Machine-learning estimates (not simulated directly)

Y-Ir-Zn compound Y5IrZn2 (Pbam, #55) | ML-r2SCAN | plasmonic quality −ε1/ε2 at 633 nm 0.20